Surrogate-model predictions

{"compound": "monoclinic ZrO2", "system": "nearest-neighbour configuration of Lu substituting for Zr and Re on the Zr sublattice", "method": "surrogate HSE06", "remark": "shallow levels aren't counted", "-2/-3 ionization level above the VBM [eV]": 5.07}
{"compound": "zinc-blende BAs", "system": "Ca on B's site next to Ge on B's site", "method": "ML-estimated HSE06", "remark": "shallow levels aren't counted", "thermodynamic +2/+1 level above the valence band [eV]": 0.02}
{"compound": "wurtzite ZnO", "system": "Li occupying one Zn site with Se occupying one O site as its nearest neighbour", "method": "ML-HSE06", "binding energy at E_F = mid-gap [eV]": 0.12}
{"compound": "beta-Ga2O3", "system": "complex formed by a S-on-O substitution and a vanadium interstitial", "method": "surrogate hybrid DFT (HSE06)", "binding energy (positive if they attract) (between neutral defects) [eV]": 0.15}